crystal  theory  remark  electron barrier [eV]
InGaP$_2$(001) contacted by Ta$_2$Se  ML-r²SCAN with HSE06 band edges  this method failed a lab check  0.8
ZnO(0001) contacted by Ti$_2$Pd  ML-r²SCAN with HSE06 band edges  this method failed a lab check  -0.7
F-terminated diamond(110) contacted by V$_3$B$_2$  ML-r²SCAN with HSE06 band edges  this method failed a lab check  1.1
PdCu3 on c-BN(110)  ML-r²SCAN with HSE06 band edges  this method failed a lab check  2.8
α-Ga$_2$O$_3$(0001) contacted by ScIr$_2$  ML-r²SCAN with HSE06 band edges  this method failed a lab check  0.3
Si(110) contacted by TaV$_2$, with In segregated at the interface  ML-r²SCAN with HSE06 band edges  this method failed a lab check  0.4
TiCr2 on β-Ga2O3(100)  ML-r²SCAN with HSE06 band edges  this method failed a lab check  0.2
6H-SiC(000$\bar{1}$) contacted by YSn$_3$  ML-r²SCAN with HSE06 band edges  this method failed a lab check  2.1